Machine-learning estimates, not calculations

[ML-r²SCAN+rVV10] Co(10-10) [P6_3/mmc]/Ni3Se2(10-11) [R32]: work of separation = 2.32 J/m²